# Output of a DFT surrogate for real and hypothetical materials (not first-principles results)

We ran ML-r2SCAN+rVV10 with HSE06 band edges on the ZrO<sub>2</sub>(111) (Fm-3m)/Ca<sub>2</sub>Sn(001) (Pnma) heterojunction and found that its conduction band offset (ZrO<sub>2</sub> relative to Ca<sub>2</sub>Sn) is 0.0 eV. When the HoN(100) (Fm-3m)/InAs(110) (F-43m) heterojunction, coincidence cell 2 is calculated with ML-r2SCAN+rVV10 with HSE06 band edges (remark: 4f levels left out), the conduction band offset (HoN relative to InAs) is 0.5 eV. When Ia-3 Dy2O3(110) on I-42d CuGaS2(110) is calculated with ML-r2SCAN+rVV10 with HSE06 band edges (remark: 4f levels left out), the conduction band offset (Dy<sub>2</sub>O<sub>3</sub> relative to CuGaS<sub>2</sub>) is 0.9 eV. When the CdP<sub>2</sub>(110) (Pna2<sub>1</sub>)/LaCuOSe(100) (P4/nmm) heterojunction is calculated with ML-r2SCAN+rVV10 with HSE06 band edges, the conduction band offset (CdP<sub>2</sub> relative to LaCuOSe) is -0.6 eV. When I4/mcm TlInTe2(110) on F-43m CdTe(100) is calculated with ML-r2SCAN+rVV10 with HSE06 band edges, the conduction band offset (TlInTe<sub>2</sub> relative to CdTe) is -0.3 eV. We ran ML-r2SCAN+rVV10 with HSE06 band edges on the GeS(100) (Pnma)/InGaO<sub>3</sub>(0001) (P6<sub>3</sub>/mmc) heterojunction and found that its conduction band offset (GeS relative to InGaO<sub>3</sub>) is 1.6 eV. When the Si<sub>3</sub>N<sub>4</sub>(10-10) (P31c)/Si<sub>2</sub>CN<sub>4</sub>(100) (Aea2) heterojunction is calculated with ML-r2SCAN+rVV10 with HSE06 band edges, the conduction band offset (Si<sub>3</sub>N<sub>4</sub> relative to Si<sub>2</sub>CN<sub>4</sub>) is 0.8 eV. We ran ML-r2SCAN+rVV10 with HSE06 band edges on the MgNb<sub>2</sub>O<sub>6</sub>(010) (Pbcn)/HfS<sub>2</sub>(0001) (P-3m1) heterojunction and found that its conduction band offset (MgNb<sub>2</sub>O<sub>6</sub> relative to HfS<sub>2</sub>) is 1.9 eV. When the La<sub>2</sub>Sn<sub>2</sub>O<sub>7</sub>(100) (Fd-3m)/BaCu<sub>2</sub>O<sub>2</sub>(001) (I4<sub>1</sub>/amd) heterojunction is calculated with ML-r2SCAN+rVV10 with HSE06 band edges, the conduction band offset (La<sub>2</sub>Sn<sub>2</sub>O<sub>7</sub> relative to BaCu<sub>2</sub>O<sub>2</sub>) is 0.0 eV. We ran ML-r2SCAN+rVV10 with HSE06 band edges on the PbSe(110) (Fm-3m)/CuBS<sub>2</sub>(101) (I-42d) heterojunction and found that its conduction band offset (PbSe relative to CuBS<sub>2</sub>) is -1.9 eV. We ran ML-r2SCAN+rVV10 with HSE06 band edges on the PbS(100) (Fm-3m)/AlO<sub>2</sub>H(100) (Pnma) heterojunction and found that its conduction band offset (PbS relative to AlO<sub>2</sub>H) is -3.8 eV. We ran ML-r2SCAN+rVV10 with HSE06 band edges on the AlF<sub>3</sub>(10-11) (R-3c)/CaCd<sub>2</sub>P<sub>2</sub>(10-11) (P-3m1) heterojunction and found that its conduction band offset (AlF<sub>3</sub> relative to CaCd<sub>2</sub>P<sub>2</sub>) is 1.4 eV. When the NaCl(100) (Fm-3m)/Sr<sub>2</sub>Ge(001) (Pnma) heterojunction is calculated with ML-r2SCAN+rVV10 with HSE06 band edges, the conduction band offset (NaCl relative to Sr<sub>2</sub>Ge) is 0.5 eV. When the Ga<sub>2</sub>Te<sub>5</sub>(121) (I4/m)/YSF(10-10) (P6<sub>3</sub>/mmc) heterojunction is calculated with ML-r2SCAN+rVV10 with HSE06 band edges, the conduction band offset (Ga<sub>2</sub>Te<sub>5</sub> relative to YSF) is -0.5 eV. We ran ML-r2SCAN+rVV10 with HSE06 band edges on P21/m ZrSe3(001) on F-43m GaSb(110) and found that its conduction band offset (ZrSe<sub>3</sub> relative to GaSb) is -0.5 eV. When the Li<sub>2</sub>ZrF<sub>6</sub>(10-10) (P-31m)/Pb<sub>3</sub>O<sub>4</sub>(100) (Pbam) heterojunction is calculated with ML-r2SCAN+rVV10 with HSE06 band edges, the conduction band offset (Li<sub>2</sub>ZrF<sub>6</sub> relative to Pb<sub>3</sub>O<sub>4</sub>) is 3.5 eV. When the ZnGeO<sub>3</sub>(0001) (R-3)/BaS<sub>3</sub>(001) (P-42<sub>1</sub>m) heterojunction is calculated with ML-r2SCAN+rVV10 with HSE06 band edges, the conduction band offset (ZnGeO<sub>3</sub> relative to BaS<sub>3</sub>) is 1.0 eV. We ran ML-r2SCAN+rVV10 with HSE06 band edges on the MoS<sub>2</sub>(0001) (P6<sub>3</sub>/mmc)/MgSb<sub>2</sub>O<sub>6</sub>(100) (P4<sub>2</sub>/mnm) heterojunction and found that its conduction band offset (MoS<sub>2</sub> relative to MgSb<sub>2</sub>O<sub>6</sub>) is 1.3 eV. When the Y<sub>2</sub>GeO<sub>5</sub>(10-1) (C2/c)/As<sub>2</sub>Te<sub>3</sub>(001) (C2/m) heterojunction is calculated with ML-r2SCAN+rVV10 with HSE06 band edges, the conduction band offset (Y<sub>2</sub>GeO<sub>5</sub> relative to As<sub>2</sub>Te<sub>3</sub>) is 2.0 eV. When the GaN(100) (F-43m)/LaAsTe(001) (Pnma) heterojunction is calculated with ML-r2SCAN+rVV10 with HSE06 band edges, the conduction band offset (GaN relative to LaAsTe) is 0.7 eV. When the Ag<sub>2</sub>O<sub>3</sub>(010) (Fdd2)/ZrO<sub>2</sub>(101) (P4<sub>2</sub>/nmc) heterojunction is calculated with ML-r2SCAN+rVV10 with HSE06 band edges, the conduction band offset (Ag<sub>2</sub>O<sub>3</sub> relative to ZrO<sub>2</sub>) is -3.6 eV. When Pa-3 SrN2O6(100) on P63mc BeO(10-10) is calculated with ML-r2SCAN+rVV10 with HSE06 band edges, the conduction band offset (SrN<sub>2</sub>O<sub>6</sub> relative to BeO) is -4.8 eV. When the TlBr(110) (Pm-3m)/Sr<sub>3</sub>Ti<sub>2</sub>O<sub>7</sub>(001) (I4/mmm) heterojunction is calculated with ML-r2SCAN+rVV10 with HSE06 band edges, the conduction band offset (TlBr relative to Sr<sub>3</sub>Ti<sub>2</sub>O<sub>7</sub>) is -1.4 eV. When the KNO<sub>3</sub>(11-20) (R3m)/Sr<sub>3</sub>GaN<sub>3</sub>(0001) (P6<sub>3</sub>/m) heterojunction is calculated with ML-r2SCAN+rVV10 with HSE06 band edges, the conduction band offset (KNO<sub>3</sub> relative to Sr<sub>3</sub>GaN<sub>3</sub>) is -0.1 eV. We ran ML-r2SCAN+rVV10 with HSE06 band edges on Fm-3m SrO(100) on F-43m BN(110) and found that its conduction band offset (SrO relative to BN) is 0.3 eV. We ran ML-r2SCAN+rVV10 with HSE06 band edges on the Sr<sub>3</sub>Sn<sub>2</sub>O<sub>7</sub>(100) (Cmcm)/NaCl(110) (Fm-3m) heterojunction, coincidence cell 3 and found that its conduction band offset (Sr<sub>3</sub>Sn<sub>2</sub>O<sub>7</sub> relative to NaCl) is -1.5 eV. When the LaOCl(001) (P4/nmm)/FeAs<sub>2</sub>(101) (Pnnm) heterojunction is calculated with ML-r2SCAN+rVV10 with HSE06 band edges, the conduction band offset (LaOCl relative to FeAs<sub>2</sub>) is 1.4 eV. We ran ML-r2SCAN+rVV10 with HSE06 band edges on the GaSb(100) (F-43m)/CdSnP<sub>2</sub>(100) (I-42d) heterojunction and found that its conduction band offset (GaSb relative to CdSnP<sub>2</sub>) is 0.1 eV. When the LaCuO<sub>2</sub>(01-12) (R-3m)/InGaAs<sub>2</sub>(001) (P-4m2) [zincblende (100)] heterojunction, coincidence cell 3 is calculated with ML-r2SCAN+rVV10 with HSE06 band edges, the conduction band offset (LaCuO<sub>2</sub> relative to InGaAs<sub>2</sub>) is 1.2 eV. We ran ML-r2SCAN+rVV10 with HSE06 band edges on a cubic Tl₂PtCl₆ (110)/tetragonal CuGaS₂ (101) heterostructure and found that its conduction band offset (Tl<sub>2</sub>PtCl<sub>6</sub> relative to CuGaS<sub>2</sub>) is -1.2 eV. When the KBr(100) (Fm-3m)/Rb<sub>2</sub>SnCl<sub>6</sub>(111) (Fm-3m) heterojunction, coincidence cell 2 is calculated with ML-r2SCAN+rVV10 with HSE06 band edges, the conduction band offset (KBr relative to Rb<sub>2</sub>SnCl<sub>6</sub>) is 3.1 eV. We ran ML-r2SCAN+rVV10 with HSE06 band edges on the BaSnO<sub>3</sub>(110) (Pm-3m)/BeS(110) (F-43m) heterojunction and found that its conduction band offset (BaSnO<sub>3</sub> relative to BeS) is -3.4 eV.